These calculated values have been blurred a little, so none is exact.

Approximate r²SCAN lowest energy found relative to the nearest-neighbour configuration for defects 4.07 Å apart in charge state -3 for a Mg-for-Hf substitution paired with a N-for-O substitution (Mg_Hf–N_O) in HfO₂ (hafnium(IV) oxide) (#29): about -0.4 eV.
As for a Cu-for-Ga substitution paired with a Se-for-As substitution (Cu_Ga–Se_As) in zinc-blende gallium monoarsenide (#216), the lowest energy found relative to the nearest-neighbour configuration for defects 4.7 Å apart in charge state -1 with approximate r²SCAN comes out at about 0.3 eV.
For Al on Mg's site next to Li on Mg's site in MgO (Fm-3m), we find the approximate r²SCAN lowest energy found relative to the nearest-neighbour configuration for defects 4.21 Å apart in charge state 0 to be -0.02 eV.
The approximate r²SCAN functional places the lowest energy found relative to the nearest-neighbour configuration for defects 4.45 Å apart in charge state 0 for a F-for-O substitution paired with an Y-for-Hf substitution (F_O–Y_Hf) in ordered Hf₀.₅Zr₀.₅O₂ (#7, long-range-ordered alloy) at about 0.4 eV.
Based on approximate r²SCAN, the lowest energy found relative to the nearest-neighbour configuration for defects 4.57 Å apart in charge state +2 for S on O's site next to Sn on Zn's site in wurtzite ZnO (P63mc) is estimated at about 0.09 eV.
We report the approximate r²SCAN lowest energy found relative to the nearest-neighbour configuration for defects 4.45 Å apart in charge state 0 for C on O's site next to W on Hf's site in HfZrO4 (Pc, an ordered alloy) as about 2.67 eV.
Here the lowest energy found relative to the nearest-neighbour configuration for defects 4.76 Å apart in charge state +2 for a F-for-O substitution paired with a F-for-O substitution (F_O–F_O) in rutile tin(IV) oxide is given by approximate r²SCAN as 0.09 eV.
If approximate r²SCAN is used for Si on Ga's site next to a vacancy of Ga in zinc-blende GaP (F-43m) (remark: Si_Ga–v_Ga can rearrange into a lower defect), the resulting lowest energy found relative to the nearest-neighbour configuration for defects 5.45 Å apart in charge state -2 is about 0.13 eV.
Within approximate r²SCAN, the lowest energy found relative to the nearest-neighbour configuration for defects 4.56 Å apart in charge state -2 for a Ga-for-Zr substitution paired with an Y-for-Zr substitution (Ga_Zr–Y_Zr) in baddeleyite (zirconium(IV) oxide) comes to 0.03 eV.
Method: approximate r²SCAN; property: lowest energy found relative to the nearest-neighbour configuration for defects 4.52 Å apart in charge state +1; structure: a Sc-for-Hf substitution paired with an O vacancy defect (Sc_Hf–v_O) in monoclinic hafnium(IV) oxide (#14); value: 0.33 eV.
For a system consisting of an O-for-As substitution paired with a Se-for-As substitution (O_As–Se_As) in ZB gallium monoarsenide, the approximate r²SCAN lowest energy found relative to the nearest-neighbour configuration for defects 5.67 Å apart in charge state +2 is -0.4 eV.
